Surrogate-model predictions

1. Ru₅Si₃ (100)/BiTi₈O₇ (010) junction: estimated r2SCAN+rVV10 work of separation 3.23 J/m²
2. P63/mmc Ta2AlC(0001) on P63/mmc Tc(10-10): estimated r2SCAN+rVV10 work of separation 5.94 J/m²
3. Pt (001) deposited on MgSiN₂ (100): estimated r2SCAN+rVV10 (remark: this method failed its lab check) work of separation 2.51 J/m²
4. Pm-3m TiRu(111) on I4/m Nb5Te4(100): estimated r2SCAN+rVV10 work of separation 2.39 J/m²
5. Fm-3m NbN(100) on R-3m KPrTe2(10-14): estimated r2SCAN+rVV10 (remark: this method failed a lab check: work of separation) work of separation 0.86 J/m²
6. tetragonal GeO₂ (100)/GaP (100) junction: estimated r2SCAN+rVV10 work of separation 0.48 J/m²
7. TiS₃ (001)/Zn₂SnO₄ (100) [spinel (110)] junction: estimated r2SCAN+rVV10 work of separation 0.5 J/m²
8. NbC (100)/Ru₄Si₃ (001) junction: estimated r2SCAN+rVV10 work of separation 2.86 J/m²
9. TiSi₂ (010) (Cmcm)/TaSb₂ (20-1) junction: estimated r2SCAN+rVV10 work of separation 2.05 J/m²
10. ZrH₂ (112)/TaGe₂ (10-10) junction: estimated r2SCAN+rVV10 work of separation 3.21 J/m²
11. Au (111)/IrSi (011) junction: estimated r2SCAN+rVV10 work of separation 2.49 J/m²
12. MoN (10-11)/Cr₂AlC (0001) junction: estimated r2SCAN+rVV10 work of separation 4.5 J/m²
13. Pm-3m NdHg(111) on P63/mmc Zr2N2S(0001): estimated r2SCAN+rVV10 (remark: this method failed a lab check: work of separation) work of separation 1.5 J/m²
14. I41/amd ScPO4(110) on Ibam SiS2(100): estimated r2SCAN+rVV10 work of separation 0.15 J/m²
15. Fd-3m YRh2(111) on P63/mmc Re(0001): estimated r2SCAN+rVV10 work of separation 3.89 J/m²
16. ScB₂ (11-20)/Co₂Si (001) junction: estimated r2SCAN+rVV10 work of separation 3.77 J/m²
17. Pm-3m Ni3Si(110) on Pm-3m CsAu(110): estimated r2SCAN+rVV10 (remark: this method failed a lab check: work of separation) work of separation 1.68 J/m²
18. Fdd2 PdF4(100) on P42/mnm ZnF2(101): estimated r2SCAN+rVV10 work of separation 1.03 J/m²
19. Co₂Al₉ (001)/GaS (0001) junction: estimated r2SCAN+rVV10 (remark: this method failed a lab check: work of separation) work of separation 0.61 J/m²
20. I41/amd Sn(100) on Pm-3m ZrRh3(111): estimated r2SCAN+rVV10 work of separation 2.99 J/m²
21. ZrRu (110)/CuInSe₂ (101) junction: estimated r2SCAN+rVV10 (remark: this method failed a lab check: work of separation) work of separation 2.29 J/m²
22. TaIrTe₄ (001)/Pd (111) junction: estimated r2SCAN+rVV10 work of separation 1.75 J/m²
23. P-1 CaGe2O5(100) on P63mc CdSe(11-20): estimated r2SCAN+rVV10 work of separation 0.43 J/m²
24. Ti₂GaC (0001)/Cu₃Sn (100) junction: estimated r2SCAN+rVV10 work of separation 3.73 J/m²